compound & symmetry & case & functional & remark & result \\
\hline
K$_2$SiH$_6$(311) slab & #225 & - & ML-r2SCAN & - & IP 4.15 eV \\
Mn$_3$CdP$_3$PbF$_9$ & #1 & F$_{i}$ center & ML-DD-RSH-CAM & further charges may be stable & (-/0) defect level above the top of the valence band 1.26 eV \\
Al$_{0.875}$Ga$_{0.125}$As$_{0.0625}$Sb$_{0.9375}$/AlGaAs (68.75% Al) heterojunction, (110) orientation, at the in-plane lattice constant of GaSb & - & - & ML-HSE06 + SOC & this method failed a lab check & valence band offset ΔE$_v$ (positive if lower in Al$_{0.6875}$Ga$_{0.3125}$As) 0.30 eV \\
SrSnO$_3$/LaGa$_{0.5}$In$_{0.5}$O$_3$ heterojunction, (001) orientation, at the in-plane lattice constant of PbHfO$_3$ & - & - & an ML model of a dielectric-dependent hybrid + SOC & this method failed a lab check & conduction band offset ΔE$_c$ (positive if lower in SrSnO$_3$) 1.56 eV \\
InAlAs (68.75% In)/Al$_{0.75}$Ga$_{0.25}$As$_{0.5}$Sb$_{0.5}$ heterojunction, (001) orientation, at the in-plane lattice constant of GaAs & - & - & ML-HSE06 + SOC & this method failed a lab check & conduction band offset ΔE$_c$ (positive if lower in In$_{0.6875}$Al$_{0.3125}$As) 0.33 eV \\
Cs$_3$SiPd$_2$F$_{11}$ & #61 & - & ML-r2SCAN & - & effective mass of electrons 25.1 m_e \\
IrGe (001) on top of ilmenite-type CaSnO$_3$ (10-14), lattice match 2 & - & - & ML-r2SCAN+rVV10 with HSE06 band edges & this method failed a lab check & n-type Schottky barrier 1.07 eV \\
La$_6$V$_5$B$_7$C$_6$ & #10 & - & ML-r2SCAN & - & ρ(300 K) 103 micro-ohm cm \\
hafnium nickel arsenide HfNi$_4$As$_2$ & #136 & (211) face & ML-RPBE & - & DFT-RPBE adsorption energy E$_{ads}$ of Cl -1.62 eV \\
La$_2$O$_2$(WO$_4$) & #15 & - & ML-r2SCAN & - & effective hole mass 3.3 m_e \\
GaPSb (43.75% Sb)/In$_{0.25}$Al$_{0.75}$As$_{0.3125}$P$_{0.6875}$ heterojunction, (001) orientation, at the in-plane lattice constant of In$_{0.375}$Al$_{0.625}$As & - & - & ML-HSE06 + SOC & this method failed a lab check & valence band offset ΔE$_v$ (positive if lower in In$_{0.25}$Al$_{0.75}$As$_{0.3125}$P$_{0.6875}$) 0.79 eV \\
FePd2SeO & P-1 & (10-2) surface & ML-r2SCAN & - & surface energy σ 0.58 J/m^2 \\
Bi & #166 & dilute limit of Tc doping & ML-r2SCAN+rVV10 & - & dissolution energy from the elemental solute 2.60 eV \\
Cu4FeGe2S7 & C2 & interstitial Fe & an ML model of the study of a defect (r2SCAN+rVV10, against HSE06's band edges) & further charges may be stable & E$_f$(defect) at E$_F$ = (E$_V$ + E$_C$)/2 for the most favorable chemical potentials 2.52 eV \\
Ni2GeP & Pbca & (010) surface & ML-r2SCAN & - & E$_{ads}$(O) from r2SCAN 0.22 eV \\
Pd$_2$Pt$_9$Ag intermetallic & #123 & - & ML-r2SCAN & - & predicted band gap 0.00 eV \\
amorphous Zr82Hf18 oxide & - & - & ML-r2SCAN+rVV10 & a learned potential made the glass & density 6.25 g/cm³ \\
W$_2$Se$_3$S & #194 & As$_{S}$ center & ML-HSE06 & further charges may be stable & (0/+) defect level above the top of the valence band 0.01 eV \\
Ba$_8$Sr$_2$Mg intermetallic & #12 & - & ML-r2SCAN & - & bare plasma frequency ω$_{pl}$ 1.20 eV \\
Te-Si-As-Ge glass (37 at.% Si, 8 at.% As and 6 at.% Ge, balance Te) & - & - & ML-r2SCAN+rVV10 & a learned potential made the glass & energy of formation ΔE$_f$ 0.05 eV per atom \\
calcium in iridium at 500 K & - & - & ML-r2SCAN & - & free energy of grain boundary segregation -1.52 eV \\
barium iron sulfide BaFe$_2$S$_4$ & #125 & V$_{Fe}$ center, at the defect's most favorable μ limit & ML-r2SCAN+rVV10 with HSE06 band edges & further charges may be stable & E$_{form}$ (E$_F$ at midgap) 1.76 eV \\
Hg$_{0.5625}$Cd$_{0.4375}$S$_{0.375}$Te$_{0.625}$/Al$_{0.875}$Ga$_{0.125}$As$_{0.5}$Sb$_{0.5}$ heterojunction, (110) orientation, at the in-plane lattice constant of InP & - & - & ML-HSE06 + SOC & this method failed a lab check & valence band offset ΔE$_v$ (positive if lower in Al$_{0.875}$Ga$_{0.125}$As$_{0.5}$Sb$_{0.5}$) 0.16 eV \\
rhodium cesium fluoride RhCsF$_4$ & #164 & - & ML-HSE06 & - & predicted band gap 4.07 eV \\
Hf4TiNb4S15 & P-3m1 & - & ML-HSE06 & - & predicted band gap 0.00 eV \\
AuRh5As4 & I4/mmm & - & ML-r2SCAN & - & predicted band gap 0.00 eV \\
Ca$_4$NiZn$_{12}$ intermetallic & #229 & (111) face & ML-r2SCAN & - & surface energy σ 0.90 J/m^2 \\
gallium aluminum arsenide GaAl$_2$As$_3$ & #36 & (110) face & ML-RPBE & - & DFT-RPBE adsorption energy E$_{ads}$ of N 1.12 eV \\
Fm-3m Pt(100) on P4/nmm AgLaOS(001) & - & - & ML-r2SCAN+rVV10 with HSE06 band edges & this method failed a lab check & n-type Schottky barrier 1.44 eV \\
Sr3TlN & No. 12 & neutral N vacancy, nitrogen chemical potential at its upper limit & ML-r2SCAN & - & ΔE$_f$ 1.48 eV \\
SiBAlON glass (26.3 at.% Si, 10.3 at.% B, 3.2 at.% Al, 34.9 at.% O and 25.3 at.% N) & - & - & ML-r2SCAN & a learned potential made the glass & static k value 5.49 \\
RbSr(CO$_3$)F & #187 & - & ML-r2SCAN & - & incompressibility 52 GPa \\